Surrogate-model predictions

Within estimated r2SCAN+rVV10, P-4m2 InGaAs2(100) [zincblende (110)] on F-43m ErAuSn(110) is found to have a work of separation of 1.5 J/m².
Within estimated r2SCAN+rVV10, tetragonal FePt(100) on fcc Pb(100) is found to have a work of separation of 2.2 J/m².
I41/amd Mo2N(001) on Pm-3m VTc(110) was studied in estimated r2SCAN+rVV10, where its work of separation equals 4.5 J/m².
cubic RhSi(110) on hexagonal Ti2AlC(0001) was studied in estimated r2SCAN+rVV10, where its work of separation equals 4.2 J/m².
bcc K(110) on pyrochlore Ca2Ta2O7(110) was studied in estimated r2SCAN+rVV10 (remark: this method failed a lab check: work of separation), where its work of separation equals 0.7 J/m².
Within estimated r2SCAN+rVV10, Fm-3m Pt(100) on Cmcm YSi(111) is found to have a work of separation of 4.6 J/m².
Pnma ZrGe(001) on P-3m1 PdTe2(0001) was studied in estimated r2SCAN+rVV10, where its work of separation equals 1.7 J/m².
cubic NiAl(110) on cubic Ba3SnO(100) was studied in estimated r2SCAN+rVV10, where its work of separation equals 1.6 J/m².
Within estimated r2SCAN+rVV10, rhombohedral HgIn(01-12) on fcc Pt(100) is found to have a work of separation of 3.5 J/m².
orthorhombic Sr3P4(100) on perovskite SrBiO3(010) was studied in estimated r2SCAN+rVV10, where its work of separation equals 2.2 J/m².
cubic TbHg(111) on hexagonal GaS(0001) was studied in estimated r2SCAN+rVV10 (remark: this method failed a lab check: work of separation), where its work of separation equals 1.3 J/m².
orthorhombic Li2PdO2(011) on orthorhombic AlTaO4(001) was studied in estimated r2SCAN+rVV10, where its work of separation equals 0.6 J/m².